At the ML-r2SCAN level, Ca2SiGe2 in #127 shows a plasma frequency of 3.78 eV. According to ML-r²SCAN+rVV10, the (S_La + La_S) defect complex in La3ZnTiS7 in #173 (charge: 0) has an energy to exchange two nearby atoms of 5.13 eV. At the ML-r2SCAN level, an isolated Sn solute atom in Zn in #139 shows a heat of solution from its element of 0.80 eV. At the ML-r²SCAN+U+rVV10 level, Cs4CuAs2Cl12 in #12 shows an energy of formation of -1.48 eV/atom. According to ML-r²SCAN+rVV10, CaSiF6·2H2O (102) in #14 has a surface energy of 0.45 J/m2. At the ML-r²SCAN+D3 level, amorphous As18Sb18Ga11Te42Se11 (remark: a learned potential made the glass) shows a predicted gap without tail states of 1.14 eV. At the ML-r²SCAN+rVV10 level, the Co(0001)/WO3(010) interface (remark: this method failed a lab check) shows a work of separation of 0.96 J/m². According to ML-r²SCAN+rVV10 with HSE06 band edges, Li on Be's site in Ca20Be3Zn2Te25 in P3 (remark: further charges may be stable) has a transition level above valence band (+1/0) of 0.14 eV.